ML-r2SCAN+rVV10 gives Sn (100)/Mo-ended Mo₃Si (001) (remark: this method failed a lab check) an interfacial cleavage energy of 2.51 J/m2.

ML-r2SCAN+U predicts that Co₂ZrO₄ (space group #91) has a bulk modulus of 158 GPa.

ML-r2SCAN+U gives Cs2FeBiO4 (space group P-1) an electron band mass of 5.5 m0.

ML-r2SCAN+rVV10 gives Pm3̄n Nb₃Pt (110) on top of P4/mmm CuAu (101) (remark: this method failed a lab check) a work of separation (WoS) of 3.68 J/m2.

ML-DFT-r2SCAN gives the a-SiO₂/a-HfO₂ interface with Cs–Ta oxide interlayer (cation ratio 50:50) (remark: a learned potential made the glass; this method failed a lab check; the HfO2 is largely crystalline) a ΔVt of -1.194 V.

ML-r2SCAN+rVV10 gives a neutral P monovacancy (VP) in CdZnP₄ (space group #7) (phosphorus-rich environment) an energy of formation of 2.52 eV.

ML-DFT-r2SCAN gives Zn₂ScGaO₅ (space group #156) (for T = 300 K) a lattice thermal conductivity κ_l in the absence of isotopic disorder of 18.0 W/m·K.

ML-DFT-r2SCAN gives a neutral Fe monovacancy (VFe) in CuFeSe₄ (space group #14) (iron-rich environment) an energy of formation of 0.68 eV.

ML-DFT-r2SCAN predicts that the (110) surface of ScTcN2 (space group Pnma) has a workfunction of 3.81 eV.

ML-DFT-r2SCAN gives Ca₈Y₂₁Mg₃Sn₂Ir (space group #25) a ΔH_f of -0.14 eV/atom.

ML-r2SCAN+rVV10 predicts that amorphous Ga52Sr41Sn7 oxide (remark: a learned potential made the glass) has a formation energy per atom (E_form) of -2.45 eV/atom.

ML-OFR2 predicts that Pt₈AlGe₆As (space group #6) has a ΔH_f of -0.55 eV/atom.

ML-DFT-HSE06 gives a substitutional S impurity at the P site (SP) in Li₄BaP₂ (space group #166) (remark: further charges may be stable) a transition level ε(+1/0) measured from the VBM of 1.42 eV.

ML-r2SCAN+rVV10 gives a neutral S monovacancy (VS) in Y₉Sn₄S₁₀ (space group #65) (sulfur-rich environment) an energy of formation of 4.54 eV.

ML-r2SCAN with HSE06 band edges gives a substitutional N impurity at the P site (NP) in ZnGeAsP (space group #9) (in the growth environment that most promotes this defect) (remark: further charges may be stable) a formation energy ΔE_f with the Fermi level at the center of the bandgap of 1.67 eV.

ML-DFT-r2SCAN predicts that a dilute Sc solute in face-centered cubic Ru has a heat of solution ΔH_sol from the pure element of -0.69 eV.

ML-r2SCAN+rVV10 predicts that C₁₆H₁₂AgClN₂O₄S (space group #2) has an estimated band gap E_g of 2.36 eV.

ML-DFT-r2SCAN predicts that a (010)-oriented surface of SrBi₂Ga₄O₁₀ (space group #2) (from the bulk band edges) has an ionization potential (IP) of 6.29 eV.

ML-DFT-r2SCAN gives amorphous (SiO₂)₀.₅₂(BaO)₀.₄₈ (remark: a learned potential made the glass) a static dielectric constant of 10.4.

ML-DFT-r2SCAN predicts that a (112)-oriented surface of ZrInAl₂ (space group #139) has a surface energy per unit area of 1.27 J/m2.

ML-DFT-r2SCAN predicts that WNi₄/6H-SiC (0001) has an interface energy per unit area of 1.31 J/m2.

ML-DFT-r2SCAN gives Nd₂Ru₂O₇ (space group #227) a G-modulus of 85 GPa.

ML-DFT-r2SCAN gives a (101̄1)-oriented surface of Y₂HfCo₉ (space group #166) a r²SCAN adsorption energy of NH₃ of -1.01 eV.

ML-DFT-r2SCAN predicts that Ca₃Ru₂O₉ (space group #2) has a bulk modulus of 76 GPa.

ML-DFT-HSE06 gives Ba₄Bi₂S (space group #139) a high-frequency relative permittivity of 8.8.

ML-DFT-r2SCAN predicts that Ba₂In₇Pb₁₂ (space group #147) has a G-modulus of 7.7 GPa.

ML-HSE06+SOC predicts that the interface of SiGe (87.5% Ge) with SiSn (3.125% Sn), pseudomorphic on GaAs(110) (remark: this method failed a lab check) has a valence-band offset (Si₀.₁₂₅Ge₀.₈₇₅ minus Si₀.₉₆₈₇₅Sn₀.₀₃₁₂₅) of 0.46 eV.

ML-DFT-r2SCAN predicts that Ni₄₆Fe₃₆W₁₈ glass (at.%) (remark: a learned potential made the glass) has a density of 11.12 g cm⁻³.

ML-r2SCAN with HSE06's shift gives amorphous Ti69N25Zr6 oxide (remark: a learned potential made the glass; this method failed a lab check) an estimated E_Tauc of 3.85 eV.

ML-DFT-r2SCAN predicts that Hf₂AuCa (space group #123) has a bulk modulus of 75 GPa.

ML-r2SCAN+rVV10 with HSE06 band edges predicts that P43212 Y2Ge2O7(100) on I4mm Pb2ZrTiO6(100) [perovskite (110)] has a valence-band offset (Y₂Ge₂O₇ minus Pb₂ZrTiO₆) of -1.81 eV.

ML-r2SCAN+rVV10 with HSE06 band edges predicts that the Cmce Bi₂TeO₆ (010)/P3̄m1 CaMg₂As₂ (0001) interface has a valence-band offset (Bi₂TeO₆ minus CaMg₂As₂) of -2.08 eV.